ML-r2SCAN+rVV10 gives MgTiO3 (10−14) with a Ga (010) overlayer (remark: this method failed a lab check) an ideal work of separation (W_sep) of 0.74 J/m^2.